ML estimates (not first-principles results).

PdH on N-terminated diamond(110)
functional: ML-DFT-r2SCAN
interface energy: 4.45 J/m²

PtSi contact to 6H-SiC (000-1)
functional: ML-DFT-r2SCAN
interface energy: 1.33 J/m²

V contact to SiGe (001)
functional: ML-DFT-r2SCAN
interface energy: 0.22 J/m²

Mg2Cu contact to CdSe (000-1)
functional: ML-DFT-r2SCAN
interface energy: -0.68 J/m²

FeB4 on AlN(000-1)
functional: ML-DFT-r2SCAN
interface energy: 2.27 J/m²

YNi3 contact to AlGaN2 (10-10)
functional: ML-DFT-r2SCAN
interface energy: 0.74 J/m²

BaSi6 contact to AlAs (001)
functional: ML-DFT-r2SCAN
interface energy: -0.38 J/m²

ScRh contact to H-terminated diamond (111)
functional: ML-DFT-r2SCAN
interface energy: 0.71 J/m²